# Approximate values from a learned model for known or invented materials (not simulated directly)

RbNa2VS4 (I-42m), (110) surface
functional: ML-r2SCAN
surface energy: 0.3 J m-2

barium tantalum hydride BaTa2H7 (I4_1md, tetragonal), (110) surface plane
functional: ML-r2SCAN
surface energy: 0.7 J m-2

copper silicide Cu3Si2 (R-3m, rhombohedral), (01-15) surface plane
functional: ML-r2SCAN
surface energy: 0.8 J m-2

magnesium nickel vanadium oxide Mg13Ni4VO18 (P4/nmm, tetragonal), (104) surface plane
functional: ML-r²SCAN+U
surface energy: 1.3 J m-2

NaSbO3 (R-3c), (01-15) surface
functional: ML-r2SCAN
surface energy: 1.4 J m-2

ZrCoGa5 (P4/mmm), (113) surface
functional: ML-r2SCAN
surface energy: 1.3 J m-2

Li-Ru-In compound LiRuIn2 (Fm-3m, cubic), (100) surface plane
functional: ML-r2SCAN
surface energy: 1.2 J m-2

manganese iron phosphide MnFeP (Pnma, orthorhombic), (101) surface plane
functional: ML-r2SCAN
surface energy: 1.8 J m-2

Tb-Re-Zn compound TbReZn (Cmcm, orthorhombic), (021) surface plane
functional: ML-r2SCAN
surface energy: 1.6 J m-2

thallium scandium fluoride Tl2ScF5 (C2/c, monoclinic), (110) surface plane
functional: ML-r2SCAN
surface energy: 0.2 J m-2

HfZr3Sc7Pb (I-4m2), (211) surface
functional: ML-r2SCAN
surface energy: 1.4 J m-2

Ba-In-Bi compound BaInBi (P3m1, trigonal), (01-12) surface plane
functional: ML-r²SCAN+rVV10
surface energy: 0.5 J m-2